# Estimates from a network trained on simulations (not calculations)

compound; theory; remark; valence band discontinuity ΔEv (positive if higher in the first layer) [eV]
GaAs/In0.1875Al0.375Ga0.4375P, strained to AlAs0.875Sb0.125 (001); ML-HSE06+SOC; this method failed a lab check; 0.54
ZnTe/InAs0.375P0.625 on GaP(110); ML-HSE06+SOC; this method failed a lab check; 0.31
InAs/Cd0.625Zn0.375S, strained to InP (001); ML-HSE06+SOC; this method failed a lab check; 1.37
InP0.6875As0.3125/In0.125Al0.875As0.25Sb0.75, strained to InP (001); ML-HSE06+SOC; this method failed a lab check; -0.60
GaSb0.3125As0.6875/Ge0.21875Si0.78125, strained to AlAs0.5P0.5 (110); ML-HSE06+SOC; this method failed a lab check; 0.61
Ga0.3125Al0.6875N/In0.0625Al0.3125Ga0.625N, strained to GaN (0001); ML-HSE06+SOC; this method failed a lab check; -0.25
In0.4375Al0.5625As0.875Sb0.125/Ga0.375In0.625As, strained to In0.75Al0.25As (001); ML-HSE06+SOC; this method failed a lab check; -0.13
Ga0.125In0.875As/Ga0.125Al0.875As, strained to GaAs (001); ML-HSE06+SOC; this method failed a lab check; 0.78